Estimated by a model fitted to DFT

surrogate r2SCAN predicts that Ru migration by the interstitial mechanism in InGaAs2 (P-4m2) (ordered zinc-blende, charge +2) has a migration barrier of 0.88 eV.